Estimates for ideal, clean interfaces

film of HfTe₂(0001) on CuBS₂(110)
functional: ML-predicted r2SCAN+rVV10
remark: this method failed a lab check: work of separation
work of separation: 0.32 J/m²

film of HfW₂(100) on Rb₂Se₃(010)
functional: ML-predicted r2SCAN+rVV10
remark: this method failed a lab check: work of separation
work of separation: 2.34 J/m²

film of Au(110) on RbErO₂(10-14)
functional: ML-predicted r2SCAN+rVV10
remark: this method failed a lab check: work of separation
work of separation: 0.88 J/m²

Sb(0001) on Ga-ended Ti2GaC(0001) (211 MAX structure)
functional: ML-predicted r2SCAN+rVV10
remark: this method has passed no lab check, and failed one on pairs that react
work of separation: 0.77 J/m²

film of δ-NbN(100) on Ti₂AlN(10-10)
functional: ML-predicted r2SCAN+rVV10
work of separation: 1.55 J/m²

Pm-3m ScAl3(100) on Cmc21 MoP2(010)
functional: ML-predicted r2SCAN+rVV10
work of separation: 1.88 J/m²

film of NbB₂(0001) on Zr₃O(11-23)
functional: ML-predicted r2SCAN+rVV10
work of separation: 5.53 J/m²

film of Cu(100) on BaMg₂P₂(0001)
functional: ML-predicted r2SCAN+rVV10
remark: this method failed a lab check: work of separation
work of separation: 1.5 J/m²

film of V₃Si(100) on RbH(100)
functional: ML-predicted r2SCAN+rVV10
remark: this method failed a lab check: work of separation
work of separation: 0.99 J/m²

film of Hf₂Si(101) on Re(10-10)
functional: ML-predicted r2SCAN+rVV10
work of separation: 4.39 J/m²

film of RhSi(111) on PtAl(111)
functional: ML-predicted r2SCAN+rVV10
work of separation: 4.35 J/m²

film of CuS(0001) on Cr₃Si(111)
functional: ML-predicted r2SCAN+rVV10
work of separation: 3.99 J/m²

Pm-3m Mg3NF3(100) on Fm-3m SrCl2(111)
functional: ML-predicted r2SCAN+rVV10
work of separation: 0.4 J/m²

film of ScPt₃(111) on Pb(110)
functional: ML-predicted r2SCAN+rVV10
work of separation: 2.28 J/m²

Ta(110) deposited on bismite-type Bi₂O₃(−101)
functional: ML-predicted r2SCAN+rVV10
remark: this method failed a lab check: a work of adhesion's change between two substrates
work of separation: 2.68 J/m²

P6222 TaGe2(0001) on F-43m InP(100)
functional: ML-predicted r2SCAN+rVV10
remark: this method failed a lab check: work of separation
work of separation: 2.03 J/m²

Ca(111) deposited on spinel-type ZnGa₂O₄(001)
functional: ML-predicted r2SCAN+rVV10
remark: this method failed a lab check: a work of adhesion's change between two substrates
work of separation: 1.9 J/m²

film of NbB(010) on LaVO₄(010)
functional: ML-predicted r2SCAN+rVV10
remark: this method failed a lab check: work of separation
work of separation: 2.2 J/m²

film of Pd₄S(100) on SrCN₂(01-12)
functional: ML-predicted r2SCAN+rVV10
remark: this method failed a lab check: work of separation
work of separation: 1.16 J/m²

film of TiIr₃(111) on Bi₂OS₂(001)
functional: ML-predicted r2SCAN+rVV10
remark: this method failed a lab check: work of separation
work of separation: 1.95 J/m²

film of CuAl₂(110) on BaMg₂P₂(0001)
functional: ML-predicted r2SCAN+rVV10
remark: this method failed a lab check: work of separation
work of separation: 1.15 J/m²

film of LaTaO₄(001) on Rb₂S(110)
functional: ML-predicted r2SCAN+rVV10
work of separation: 1.03 J/m²

film of BaBiO₃(010) on PtAs₂(110)
functional: ML-predicted r2SCAN+rVV10
work of separation: 1.54 J/m²

film of Hf₃Si₂(100) on LaPd₃(111)
functional: ML-predicted r2SCAN+rVV10
work of separation: 3.31 J/m²

film of ThP(100) on Cr₂AlC(0001)
functional: ML-predicted r2SCAN+rVV10
work of separation: 3.12 J/m²

R-3m Bi(0001) on R-3m SnSb2Te4(0001)
functional: ML-predicted r2SCAN+rVV10
remark: this method failed a lab check: work of separation
work of separation: 0.4 J/m²

Pt(111) deposited on rhombohedral trifluoride-type AlF₃(11−20)
functional: ML-predicted r2SCAN+rVV10
remark: this method failed a lab check: a work of adhesion's change between two substrates
work of separation: 0.32 J/m²

Ce(001) deposited on Co2Si-type Ni₂Si(210)
functional: ML-predicted r2SCAN+rVV10
remark: this method has passed no lab check, and failed one on pairs that react
work of separation: 3.23 J/m²

P63/mmc Ta2GaC(0001) on P-6m2 InSe(0001)
functional: ML-predicted r2SCAN+rVV10
remark: this method failed a lab check: work of separation
work of separation: 1.88 J/m²

R-3 Mo3Te4(10-11) on P4/nmm LiOH(001)
functional: ML-predicted r2SCAN+rVV10
remark: this method failed a lab check: work of separation
work of separation: 0.3 J/m²

film of Pd₃Sn(100) on Ba₃As₂O₈(01-15)
functional: ML-predicted r2SCAN+rVV10
remark: this method failed a lab check: work of separation
work of separation: 1.01 J/m²

Pt(001) deposited on lithium niobate-type LiTaO₃(11−20)
functional: ML-predicted r2SCAN+rVV10
remark: this method failed a lab check: a work of adhesion's change between two substrates
work of separation: 1.22 J/m²